Compound, Functional, Remark, Formation energy relative to the pure elements [eV/atom]
a-Ta0.78Lu0.22O0.91N0.91, ML-r²SCAN+rVV10, a learned potential made the glass, -2.27
amorphous Bi52B30P13La5 oxide, ML-r²SCAN+rVV10, a learned potential made the glass, -1.98
a-La0.96Zr0.04O0.65N0.58, ML-r²SCAN+rVV10, a learned potential made the glass, -2.51
amorphous As35Ge25Te40, ML-r²SCAN+rVV10, a learned potential made the glass, 0.08
a-P59H27O14 (ρ = 1.941 g/cm³), ML-r²SCAN+rVV10, a learned potential made the glass, -0.30
a-Sc2O3-La2O3-HfO2 (molar ratio 29.2:24.6:46.2), ML-r²SCAN+rVV10, a learned potential made the glass, -3.77
amorphous Ba46Sn43W11 oxide, ML-r²SCAN+rVV10, a learned potential made the glass, -2.39
a-Zr41Cu34N25, ML-r²SCAN, a learned potential made the glass, -0.79
Co92Si8 metallic glass (ρ = 3.365 g/cm³), ML-r²SCAN+rVV10, a learned potential made the glass, 0.33
amorphous Co54Zr15B31, ML-r²SCAN, a learned potential made the glass, -0.18
Fe78P15W7 metallic glass, ML-r²SCAN, a learned potential made the glass, 0.00
Ni67B21W12 metallic glass, ML-r²SCAN, a learned potential made the glass, -0.04
amorphous Ge68Al17Pb15 oxide, ML-r²SCAN+rVV10, a learned potential made the glass, -1.93
amorphous Sn51As25Ga17P7 oxide, ML-r²SCAN+rVV10, a learned potential made the glass, -1.78
amorphous Al65Zr27Si8 oxide, ML-r²SCAN+rVV10, a learned potential made the glass, -3.32
amorphous Ti51Bi26Ga14Ta9 oxide, ML-r²SCAN+rVV10, a learned potential made the glass, -2.67